Estimated by a model fitted to DFT

Fm-3m Pd (100) grown on Pnma TiB (001) was studied in surrogate r2SCAN+rVV10, where its ideal work of separation (W_sep) equals 4.9 J m-2.
Fm-3m PbF2(110) on I-42d CuInSe2(110) was studied in surrogate r2SCAN+rVV10, where its ideal work of separation (W_sep) equals 0.6 J m-2.
Within surrogate r2SCAN+rVV10, I4/mcm Ir3Si (101) grown on P42/mnm MoO2 (100) is found to have an ideal work of separation (W_sep) of 2.3 J m-2.
Pnma Sr2Si(100) on Pna21 ZnSiN2(010) was studied in surrogate r2SCAN+rVV10, where its ideal work of separation (W_sep) equals 1.7 J m-2.
I41/amd WB(112) on Pm-3m MgPd(100) was studied in surrogate r2SCAN+rVV10, where its ideal work of separation (W_sep) equals 3.7 J m-2.
Within surrogate r2SCAN+rVV10, Pm-3m LaMg(111) on P-62m Pt2Ge(11-21) is found to have an ideal work of separation (W_sep) of 3.5 J m-2.
Within surrogate r2SCAN+rVV10, Ba (110)/orthorhombic perovskite-structured LaScO3 (001) (remark: this method failed a lab check: a work of adhesion's change between two substrates) is found to have a separation work of 0.8 J m-2.
Pnma ZrGe (001) grown on P63/mmc Tm (0001) was studied in surrogate r2SCAN+rVV10, where its ideal work of separation (W_sep) equals 2.8 J m-2.